Predictions of a model fitted to DFT for known or invented materials (not first-principles results):

We ran ML-r2SCAN+rVV10 on amorphous silicon germanium lanthanum oxide (Si0.89Ge0.09La0.02O1.99) (remark: a learned potential made the glass) and found that its energy of formation is -2.9 eV per atom.